Estimated by a model fitted to DFT

When a Sr(10$\bar{1}$1) [P6$_{3}$/mmc]/Pd$_{2}$Ge(10$\bar{1}$0) [P$\bar{6}$2m] stack is calculated with surrogate r²SCAN+rVV10, the interface separation energy is 2.17 J m-2.
We ran surrogate r²SCAN+rVV10 on a ZrH$_{2}$(101) [I4/mmm]/SiO$_{2}$(110) [I$\bar{4}$2d] stack (remark: this method failed a lab check: work of separation) and found that its interface separation energy is 1.39 J m-2.
We ran surrogate r²SCAN+rVV10 on Imm2 Cu2SnTe3(101) on Fm-3m Cs2PbCl6(111) (remark: this method failed a lab check: work of separation) and found that its interface separation energy is 0.8 J m-2.
We ran surrogate r²SCAN+rVV10 on a Nb$_{4}$N$_{5}$(100) [I4/m]/CuAl$_{2}$(110) [I4/mcm] stack and found that its interface separation energy is 1.99 J m-2.